Calculated results with some random noise added

Vanadium hopping between interstitial positions in zinc-blende GaAs (+2 charge state, unpaired electrons: 3) was studied in approximate HSE, where its migration barrier in all three dimensions equals 1.64 eV. Diffusing K interstitials carrying total charge +1 in AlN (wurtzite) was studied in approximate r2SCAN (remark: r2SCAN's barrier changed by +0.34 eV from the smaller supercell to the larger, so it may not be converged in the cell's size), where its kinetic barrier to long-range diffusion (within the (0 0 1) plane) equals 1.01 eV. Within approximate HSE06, C_int carrying total charge -2 in BAs (zinc-blende) is found to have a migration energy (at least along [0 0 1]) of 1.49 eV. Within approximate HSE06, interstitial S, q = -2 in LiTaO3 (rhombohedral) (remark: In r2SCAN a form with the displaced host atom further from the guest, or the host further rearranged, lies up to 0.3 eV below the lowest compact form; The lowest form's or the saddle's largest moves, in the smaller cell and then in HSE06, add up to over 0.8 Å, so HSE06's value is less sure) is found to have an energy barrier for diffusion (excluding formation) (along [1 -1 -1]) of 0.31 eV.